Estimated by a model fitted to DFT

Crystal & Symmetry & System & Method & Remark & Result \\
\hline
beta-Ga2O3 & C2/m & 1NN complex of an empty O lattice site with B substituting for Ga & ML-estimated HSE06 & - & binding energy (positive if they attract) (B_Ga(0) + v_O(0) → B_Ga–v_O(0)) 0.08 eV \\
4H-SiC & - & Cl on C's site next to Sb on C's site & ML-HSE06 & - & binding energy for Cl_C(+1) + Sb_C(+1) → Cl_C–Sb_C(+2) -0.17 eV \\
zinc-blende GaAs & F-43m & single Li atom replacing Ga as a nearest neighbour of Zn occupying one Ga site & ML-predicted HSE06 & - & energy lowering upon pairing, Li_Ga(0) + Zn_Ga(-1) + h⁺ → Li_Ga–Zn_Ga(0) 0.22 eV \\
wurtzite AlN & - & vacant N site beside Mn substituting for Al & estimated HSE06 & - & energy released by the reaction Mn_Al(-1) + v_N(0) → Mn_Al–v_N(-1) 1.42 eV \\
β-Si3N4 & - & complex of an interstitial Na atom and Hf substituting for Si at nearest-neighbour separation & ML-predicted HSE06 & shallow levels aren't counted & ε(0/-1) − E_V 4.28 eV \\
monoclinic HfO2 & - & nearest-neighbor pair of Si replacing an O atom and a Lu atom occupying a Hf site & ML-HSE06 & shallow levels aren't counted & E_C − ε(-1/-2) 2.03 eV \\
tetragonal rutile SnO2 & - & nearest-neighbor pair of Ti on the Sn site and N on the O site & surrogate HSE06 & - & binding energy with pair and constituents neutral -0.06 eV \\
α-Al2O3 & - & B at a site normally held by Al adjacent to substitutional C on the Al site & ML-predicted HSE06 & - & neutral binding energy 1.01 eV \\
wurtzite ZnO & - & nearest-neighbour configuration of the Hf-on-Zn substitution and one H atom in an interstitial position & ML-HSE06 & shallow levels aren't counted & transition level above valence band (+3/+1) 2.28 eV \\
BN & F-43m & diffusing Co interstitials [+1], zinc-blende & ML-predicted r2SCAN & - & migration barrier 1.71 eV \\
LaAlO3 & R-3c & interstitially diffusing Hf, q = +2, rhombohedral & estimated HSE06 & - & migration enthalpy 1.64 eV \\
fcc Cu & - & vacancy-mediated Zn_Cu (V_Cu partner) & surrogate r2SCAN & - & migration energy 0.82 eV \\
ZrO2 & P42/nmc & migration of interstitial Zn, tetragonal, charge +2 & estimated r2SCAN & - & hopping barrier for long-range diffusion 1.71 eV \\
silicon & - & Cr_i-Fe_i complex & ML-predicted HSE06 & shallow levels aren't counted & thermodynamic charge transition level (+2/+1) from the valence band 0.43 eV \\
low quartz (SiO2) & - & H at an interstitial site next to the Al-on-Si substitution & ML-predicted HSE06 & - & fixed-charge binding energy (q = +1) 0.51 eV \\
alpha-CaF2 & - & nearest-neighbor pair of substitutional lanthanum on the calcium sublattice and chlorine in place of one fluorine atom & surrogate HSE06 & - & pair binding energy for a Fermi level at the conduction band's bottom 0.47 eV \\
zinc-blende GaP & - & nearest-neighbor pair of a Te atom occupying a P site and F in place of one P atom & ML-estimated HSE06 & - & fixed-charge binding energy (q = +1) 0.71 eV \\
HfZrO4 & Pc & nearest-neighbour configuration of substitutional Be on the Zr site and the O_i defect, an ordered alloy & estimated HSE06 & - & pair binding energy (Be_Zr(0) + O_i(0) → Be_Zr–O_i(0)) 1.99 eV \\
HfSiO4 & - & mobile interstitial Pd carrying total charge +3, zircon-type & ML-r2SCAN & - & rate-limiting migration barrier 0.93 eV \\
litharge-type SnO & - & interstitial Pd with charge +2 & ML-predicted r2SCAN & - & rate-limiting migration barrier 0.94 eV \\
BAs & F-43m & interstitial Sb [0], zinc-blende & estimated r2SCAN & - & migration barrier 1.6 eV \\
zinc-blende ZnSe & - & nearest-neighbor pair of a Fe interstitial and substitutional Mo on the Zn sublattice & ML-HSE06 & - & energy gain upon Mo_Zn(0) + Fe_i(+1) → Mo_Zn–Fe_i(+1) 0.47 eV \\
cubic Y2O3 & Ia-3 & complex of Lu in place of one Y atom and interstitial N & estimated HSE06 & - & binding energy (positive if they attract) (Lu_Y(0) + N_i(+2) → Lu_Y–N_i(+2)) 0.21 eV \\
CdTe & F-43m & S migration by the vacancy mechanism, zinc-blende, on Te's site, paired with a vacancy of Te, charge +2 & ML-r2SCAN & - & energy barrier for diffusion (excluding formation) 1.16 eV \\
wurtzite GaN & - & Ga monovacancy as a nearest neighbour of an extra K atom between lattice sites & ML-HSE06 & - & charge-conserving binding energy for v_Ga(-1) + K_i(+1) → v_Ga–K_i(0) 1.95 eV \\
sphalerite (ZnS) & - & Ag atom occupying a Zn site next to Na on the Zn site & ML-HSE06 & - & binding energy when E_F lies at the valence band's top 0.52 eV \\
bixbyite In2O3 & - & C on O's site next to a vacancy of In & ML-estimated HSE06 & - & binding energy for all-neutral constituents 6.47 eV \\
La2O3 & - & Mg_i in the 0 charge state, hexagonal & surrogate r2SCAN & - & migration barrier 0.93 eV \\
YOF & R-3m & Be migration by the vacancy mechanism, rhombohedral, on Y's site, paired with a vacancy of Y, charge -4 & estimated r2SCAN & - & long-range migration barrier 2.32 eV \\
anatase (TiO2) & - & Be on Ti's site next to N on O's site & ML-estimated HSE06 & shallow levels aren't counted & transition level for +5/+3 relative to the VBM 1.68 eV \\
cuprite Cu2O & - & Cl occupying one O site paired with the Li-on-Cu substitution at nearest-neighbour distance & ML-HSE06 & shallow levels aren't counted & +1/-1 charge-state transition energy above the VBM 1.36 eV \\
zinc-blende SiGe & - & one F atom in an interstitial position and Au occupying one Si site on neighbouring sites, an ordered alloy & ML-predicted HSE06 & shallow levels aren't counted & transition level above valence band (0/-1) 0.52 eV \\